These calculated values have been blurred a little, so none is exact

[approximate HSE06] α-Al2O3, vacant Al site paired with substitutional Y on the Al site at nearest-neighbour distance (remark: the host may rearrange around Y_Al–v_Al(+3); Y_Al–v_Al(+2) can rearrange into a lower defect; the host may rearrange around Y_Al–v_Al(+2); Y_Al–v_Al can rearrange into a lower defect): +3/+2 level, VBM-referenced = 0.13 eV
[approximate HSE06] β-Ga2O3, Si on Ga's site next to a vacancy of Ga (remark: Si_Ga–v_Ga can rearrange into a lower defect; v_Ga can rearrange into a lower defect): binding energy of the -2 complex = 1.54 eV
[approximate HSE06] low quartz (SiO2), F interstitial and one B atom in place of a host Si atom on neighbouring sites (remark: B_Si–F_i(0) can rearrange into a lower defect; B_Si–F_i can rearrange into a lower defect; F_i can rearrange into a lower defect): complex binding energy, B_Si(0) + F_i(0) → B_Si–F_i(0) = 2.39 eV
[approximate HSE06] 4H-SiC, C on Si's site next to a vacancy of Si (remark: C_Si–v_Si can rearrange into a lower defect): ε(-1/-2) above the valence band maximum = 2.3 eV